ML-r2SCAN meta-GGA gives CsLuAl2Sb2 (I-4m2) a bulk modulus of 33.5 GPa.